# Predictions of a model fitted to DFT for real and hypothetical materials (not calculations)

With ML-r²SCAN, we obtain for CaPb/a-ZrO2 (remark: a learned potential made the glass) an ideal work of separation with unrelaxed surfaces of 2.33 J/m².